Neural-network predictions for materials that may not exist:

With ML-r2SCAN with HSE06 band edges, we obtain for Hf2Si on GaN(000-1) (remark: this method failed a lab check) an electron barrier of 0.79 eV.
Calculations on the (10-14) surface of Li6BaCd2O6 (R-3) with ML-DFT (r2SCAN) yield an ionization potential of 3.91 eV.
Calculations on a dilute Se impurity in Sn (I41/amd, No. 141) with ML-DFT (r2SCAN) yield a heat of solution from its element of -0.20 eV.
Calculations on amorphous N70W30 oxynitride with 35% N with ML-r2SCAN+rVV10 (remark: a learned potential made the glass) yield a Young's modulus of 39.4 GPa.
Calculations on the a-SiO2/a-HfO2 interface with Gd–W oxide interlayer (cation ratio 75:25) with ML-DFT (r2SCAN) (remark: a learned potential made the glass; this method failed a lab check; the HfO2 is largely crystalline) yield a threshold shift of -0.310 V.
With ML-DFT (r2SCAN), we obtain for a dilute Te solute in Zr (P63/mmc) a heat of solution from its element of -1.09 eV.
With ML-DFT (r2SCAN), we obtain for CaNi3Se4 (P-1, No. 2) a formation energy of -0.73 eV per atom.
Calculations on Ir3Ba on amorphous Al2O3 with 7 O/nm² between them with ML-DFT (r2SCAN) (remark: a learned potential made the glass) yield a unrelaxed work of separation of 1.91 J/m².